Estimates from a network trained on simulations for possibly hypothetical materials:

ML-r2SCAN+rVV10 with HSE06 band edges run on F-43m GaP(100) on P-4m2 AlInP2(100) [zincblende (110)] finished: valence-band edge of GaP above that of AlInP2 = 0.12 eV
ML-r2SCAN+rVV10 with HSE06 band edges run on P42/mnm CoF2(100) on Imma Zn2SnO4(010) [spinel (110)] finished: valence-band edge of CoF2 above that of Zn2SnO4 = 0.21 eV
ML-r2SCAN+rVV10 with HSE06 band edges run on MgIn2S4(100) (Fd-3m)/La2Si2O7(011) (P2_1/c) finished: valence-band edge of MgIn2S4 above that of La2Si2O7 = 0.41 eV
ML-r2SCAN+rVV10 with HSE06 band edges run on I-42d CdSnP2(110) on F-43m AlSb(110), fit 2 finished: valence-band edge of CdSnP2 above that of AlSb = -0.36 eV
ML-r2SCAN+rVV10 with HSE06 band edges run on Se(10-10) (P3_121)/CaSe(100) (Fm-3m) finished: valence-band edge of Se above that of CaSe = -0.11 eV
ML-r2SCAN+rVV10 with HSE06 band edges run on PbSb2O6(11-20) (P-31m)/HoAuSn(110) (F-43m) (remark: 4f levels left out) finished: valence-band edge of PbSb2O6 above that of HoAuSn = -2.67 eV
ML-r2SCAN+rVV10 with HSE06 band edges run on AlSb(110) (F-43m)/PbSe(100) (Fm-3m) finished: valence-band edge of AlSb above that of PbSe = 0.31 eV
ML-r2SCAN+rVV10 with HSE06 band edges run on Fm-3m BaO(100) on Fd-3m Ge(100), fit 3 finished: valence-band edge of BaO above that of Ge = -2.73 eV
ML-r2SCAN+rVV10 with HSE06 band edges run on YCuS2(100) (Pnma)/CuInS2(103) (I-42d) finished: valence-band edge of YCuS2 above that of CuInS2 = -0.62 eV
ML-r2SCAN+rVV10 with HSE06 band edges run on CaCN2(01-12) (R-3m)/CdS(110) (F-43m) finished: valence-band edge of CaCN2 above that of CdS = -0.05 eV
ML-r2SCAN+rVV10 with HSE06 band edges run on Cu2CdSiTe4(103) (I-42m)/AgCd2GaS4(010) (Pmn2_1) finished: valence-band edge of Cu2CdSiTe4 above that of AgCd2GaS4 = 1.27 eV
ML-r2SCAN+rVV10 with HSE06 band edges run on Fm-3m SnTe(100) on P-4m2 AlGaAs2(100) [zincblende (110)], fit 2 finished: valence-band edge of SnTe above that of AlGaAs2 = 0.76 eV